Surrogate-model predictions

Within estimated r2SCAN+rVV10, F-43m GaAs(110) on Immm LiC(011) is found to have a work per unit area to separate the interface into two free surfaces of 0.38 J/m2.